These calculated values have been blurred a little, so none is exact

formula & symmetry & system & theory & remark & donor level (+1/0) below E_c [eV] \\
\hline
α-Al2O3 & R-3c & C on Al's site next to F on O's site & approximate HSE & C_Al–F_O can rearrange into a lower defect & 3.5 \\